Machine-learning estimates for possibly hypothetical materials (not calculations).

| crystal | symmetry | theory | resistivity times mean free path along best axis [×10⁻¹⁶ Ω m²] |
|---|---|---|---|
| AuCaIn4 | Cmcm, #63 | ML-r²SCAN | 17.4 |